Surrogate-model predictions

| crystal | theory | remark | interfacial work of separation [J/m2] |
|---|---|---|---|
| P63/mcm Sc5Ge3(10-10) on I4/mcm Cr5B3(101) | estimated r²SCAN+rVV10 | - | 4.04 |
| orthorhombic palladium monogermanide (101)/orthorhombic germanium monosulfide (100) stack | estimated r²SCAN+rVV10 | this method failed a lab check: work of separation | 1 |
| zircon-type tantalum borate (110)/grossite calcium dialuminate (100) stack | estimated r²SCAN+rVV10 | - | 1.51 |
| trigonal Ni2In3(01-11)/cubic LaMg(100) stack | estimated r²SCAN+rVV10 | - | 2.14 |
| Pm-3m TmTl(111) on Im-3m Na(111) | estimated r²SCAN+rVV10 | - | 1.14 |
| CaCu5-type YCo5(0001)/trigonal Li2CeP2(0001) stack | estimated r²SCAN+rVV10 | this method failed a lab check: work of separation | 2.17 |
| disilicon dinitride oxide (110) with a tungsten(110) overlayer | estimated r²SCAN+rVV10 | this method failed its lab check | 2.43 |
| rhombohedral gallium fluoride (01-12)/cubic K2Pt(110) stack | estimated r²SCAN+rVV10 | - | 0.81 |